Surrogate-model predictions

crystal, symmetry, case, functional, result
β-Ga2O3, C2/m, complex of a Ga atom at an interstitial site and a K interstitial, ML-predicted HSE06, binding energy (positive if they attract) (Fermi level at the conduction band's bottom) -0.17 eV
rhombohedral LaAlO3, R-3c, Na atom occupying a La site next to substitutional Si on the O sublattice, ML-estimated HSE06, complex binding energy for total charge -4 -0.41 eV
3C-SiC, -, Co interstitial next to an interstitial O atom, estimated HSE06, stabilization energy of the pair in Co_i(+2) + O_i(0) → Co_i–O_i(+2) 0.77 eV
monoclinic ZrO2, -, Al on Zr's site next to B on Zr's site, ML-HSE06, pair binding energy for a Fermi level at the host's own trapped hole's level 1.28 eV
wurtzite AlN, -, Ga_N substitutional defect adjacent to C on the Al sublattice, ML-HSE06, "binding energy, neutral complex from neutral partners 4.03 eV"
diamond, -, Cl at a C site next to a F interstitial, surrogate HSE06, binding energy (positive if they attract) (Fermi level at the conduction band's bottom) 0.79 eV
hexagonal La2O3, P-3m1, Cl_O substitutional defect and B on the La sublattice on neighbouring sites, estimated HSE06, energy gain upon B_La(-3) + Cl_O(0) → B_La–Cl_O(-3) 1.79 eV
"Hf0.5Zr0.5O2 in hafnia's polar orthorhombic form, with Hf and Zr in alternate (001) planes", -, "oxygen substituting for hafnium next to an extra, interstitial sodium atom", surrogate HSE06, pair binding energy at total charge -4 2.33 eV